Estimates from a network trained on simulations for real and hypothetical materials (not simulated directly)

D03 LaMg3 (100)/orthorhombic CaBr2 (110) contact
functional: ML-r²SCAN+rVV10 with HSE06 band edges
remark: this method failed a lab check
φ_Bn: 1.36 eV